Within ML-DFT (r2SCAN), LaZr3Ga3Hg2Ir2 (Cmcm) is found to have a plasma energy ħω_p of 2.67 eV. amorphous Ge55As8Se37 was studied in ML-hybrid DFT (HSE06) (remark: a learned potential made the glass), where its predicted E_g excluding tail states equals 1.60 eV. Within ML-DFT (r2SCAN), CrMnCuAu (I-4m2) is found to have a predicted VBM–CBM gap of 0.00 eV. amorphous In32Ge21Ga24Se23 was studied in ML-DFT (r2SCAN) (remark: a learned potential made the glass), where its static dielectric constant equals 24.8. The (100) surface of Al2SiSb2Se2 (P-42m) was studied in ML-r2SCAN+rVV10, where its ionization potential (IP) equals 5.20 eV. amorphous Zr0.7P0.3O2.15 in contact with 4H-SiC was studied in ML-r2SCAN with hybrid band edges (remark: a learned potential made the glass; this method failed a lab check), where its barrier height for electrons going from 4H-SiC to Zr0.7P0.3O2.15 equals 1.24 eV. Within ML-DFT (r2SCAN), Yb3Ge5 on AlGaN2(0001) is found to have an interface energy per unit area of 1.36 J m-2. Within an ML model of the study of a defect (r2SCAN+rVV10, against HSE06's band edges), O on I's site in Li3YI6 (C2) (remark: further charges may be stable) is found to have a formation energy of the defect with the Fermi level at mid-gap, under growth conditions that favour it of 1.15 eV. Fe2CuTe10Pd5 (Fddd) was studied in ML-DFT (r2SCAN), where its shear elastic modulus equals 18.7 GPa. Within ML-DFT (r2SCAN), the (101) surface of Cs2Ag2GeO4 (P-1) is found to have an ionization potential (IP) of 3.66 eV. monolayer MoSi2N4 on Tl(0001) was studied in ML-r2SCAN+rVV10, where its rigid work of separation equals 0.33 J m-2. Within ML-DFT (r2SCAN), the (211) surface of Rh4PtIn5 (P4/mmm) is found to have a γ_surf of 1.28 J m-2. Within ML-DFT (r2SCAN), amorphous Ge21Sn4Te38Sb37 (remark: a learned potential made the glass) is found to have a static dielectric constant of 41.8. Within ML-DFT (PBEsol), Cs2Lu2Sb2S (I4/mmm) is found to have a shear elastic modulus of 16.0 GPa. Mg replacing Ga in GaV3O9 (C2/c) was studied in ML-DD-RSH-CAM (remark: further charges may be stable), where its (+1/0) thermodynamic transition level above the valence band edge equals 1.42 eV. Within ML-DFT (r2SCAN), the (130) surface of Ta8Pb11 (Imm2) is found to have a work function of 4.10 eV.